Formula; Case; Functional; Remark; Result
amorphous As52Mg48 oxide; -; ML-r²SCAN; a learned potential made the glass; E_form -2.4 eV per atom
amorphous Sb51Ba19B15Te15; -; ML-r2SCAN+rVV10; a learned potential made the glass; E-modulus 30 GPa
interface of In0.75Ga0.25As0.5625P0.4375 with Al0.875In0.125As on InAs(001); -; ML-HSE06+SOC; this method failed a lab check; valence-band edge of the first layer above that of the second layer 0.1 eV
Th3P4-type Th3Sb4; 300 K; ML-r2SCAN+rVV10; -; isotopically pure κph 3.2 W/(m K)